Estimates from a network trained on simulations for possibly hypothetical materials (not first-principles results):

We ran ML-r²SCAN+rVV10 on a film of cubic Mo$_3$Ga(110) on cubic PrN(100) (remark: this method failed a lab check) and found that its work of separation is 2.7 J/m².
When a neutral O vacancy defect ($\mathrm{Va_{O}}$) in In$_2$VO$_8$As (space group P4/nmm) (O-rich limit) is calculated with ML-r²SCAN, the formation energy is 2.3 eV.